Estimates, from a fitted model

For each compound: ML-estimated forbidden gap [electronvolts]; ML-estimated tensile modulus [GPa]; ML-estimated mean atomic volume [Å³]; ML-estimated temperature of fusion [K]; ML-estimated formation enthalpy [eV/atom]
Cu2.06Zn1.02Ge0.57Sn0.041Si0.369Se4: 1.5, 74, 22, 1163, -0.47
SrMn₂Bi₁.₉As₀.₁: 0.18, 52, 29, 1224, -0.40
Y₃InS₆ (Cmc2₁, No. 36): 2.5, 77, 23, 1614, -1.96
CuSnPbS₄: 1.0, 52, 22, 922, -0.47
Cs₂PbI₄Cl₂ (Fm3̄m, No. 225): 1.7, 14.2, 42, 756, -1.23
KTbSiSe4 (P212121): 2.7, 33.8, 28, 1239, -1.42
Cu₁.₇₇Rb₀.₀₈Zn₀.₆₆Cd₀.₄₄SnS₄.₁: 1.5, 69, 21, 1193, -0.59
KCu2PSe4: 2.2, 43.8, 24, 901, -0.49
Rb₂NaYBr₆ (Fm3̄m, No. 225): 5.3, 21.3, 35, 995, -2.12
Cs₂PdBr₀.₃₆I₅.₆₄: 1.1, 14.3, 41, 661, -0.94
Mg₃Sb₁.₁₂Bi₀.₈₈: 0.22, 39.0, 27, 1174, -0.43
Eu0.8Ba0.2O: 1.2, 126, 17.7, 2205, -3.13
Sr2Fe0.9Mn0.1Si2O7: 3.6, 105, 14.1, 1764, -3.07
LiPbSb₃Se₆: 0.9, 42.0, 26, 883, -0.43
ReH8I6As2: 1.8, 14.6, 23, 490, -0.18
Li₂SnBr₅.₁Cl₀.₉ (Fm3̄m, No. 225): 2.9, 20.9, 27, 628, -1.31
Te0.18Se0.82 (P3121): 1.4, 34.7, 27, 577, -0.02
TlInSb₁.₉₂Sc₀.₀₈Se₆: 1.2, 32.9, 28, 809, -0.37
MgIn₂Te₄: 1.6, 33.8, 34, 1057, -0.59
NH₃MoO₃: 3.7, 32.6, 11.1, 601, -1.15
Fe₀.₁₇ZrSe₁.₉₈S₀.₀₂: 0.42, 67, 24, 1600, -1.42
GeS0.32Se0.68: 1.3, 49.3, 22, 866, -0.31
Yb0.8Sr0.2Cl3: 3.7, 34.7, 27, 955, -2.48
Li₂Zn₀.₃Hg₀.₇SnSe₄: 1.5, 37.6, 25, 1005, -0.78